Estimated by a model fitted to DFT

Mo2C (010)/PbBr2 (001) stack by ML-r2SCAN+rVV10 (remark: this method failed a lab check: work of separation) → work per unit area to separate the interface into two free surfaces 1.3 J/m²
Ti2O3 (11-20)/ScGe (001) stack by ML-r2SCAN+rVV10 → work per unit area to separate the interface into two free surfaces 1.6 J/m²
Rh (001)/MoSi-terminated Mo3Si (001) (A15 type) by ML-r2SCAN+rVV10 (remark: this method has passed no lab check, and failed one on pairs that react) → reversible work per unit area to separate the interface into two free surfaces 5.1 J/m²
TaN (11-20) [P-62m]/Pd (111) stack by ML-r2SCAN+rVV10 → work per unit area to separate the interface into two free surfaces 2.4 J/m²